Approximate values from a learned model for real and hypothetical materials.

ML-r2SCAN predicts that monoclinic CSi₄O₉ [C2, monoclinic] has a r2SCAN gap without SOC of 5.76 eV. ML-r2SCAN + spin-orbit coupling predicts that rhombohedral AlH₂₀C₂₄I₃Br₈O₄ [R3m, rhombohedral] has an energy separation of the spin-split valence bands of 4.72 meV. ML-r2SCAN predicts that Al2Fe3Co4Ni [Fddd] has a worst-axis ρ_0λ of 13.7 ×10⁻¹⁶ Ω m². ML-r2SCAN predicts that tetragonal Sr₂AuZn₇ [I4/m, tetragonal] has a reflectivity (633 nm) of 76.3 %. ML-r2SCAN predicts that orthorhombic ordered AlSi₀.₅Sn₀.₅Ni₂ [Pna2₁, orthorhombic] has a reflectivity (650 nm) of 53.0 %. ML-r2SCAN predicts that cubic IrPb₂Cu [Fm3̄m, cubic] has a Fermi-level density of states of 0.504 per eV per atom. ML-r2SCAN+rVV10 gives rhombohedral CoSc₇I₁₂ [R3̄, rhombohedral] an in-plane (ab) electron effective mass of 6.3 m₀. ML-r2SCAN gives monoclinic Nd₂Zn₂In₆BN₅ [Cm, monoclinic] a theoretical density of 6.72 g/cm³. ML-r2SCAN gives SrTm2S4 [Pnma] (at 300 K) a percent of heat-carrying phonon scattering due to four-phonon processes of 6.0. ML-r2SCAN predicts that orthorhombic SnIrPd₂ [Amm2, orthorhombic] has a cohesion energy of 4.85 eV per atom. ML-r2SCAN+U predicts that monoclinic Li₄MnMo₃O₁₂ [P2, monoclinic] has an estimated minimum vertical gap between the valence and conduction bands of 1.75 eV. ML-r2SCAN+U gives a (311)-oriented orthorhombic ScCoOF₄ surface [Fdd2, orthorhombic] (from the bulk band edges) an electron affinity of 6.29 eV.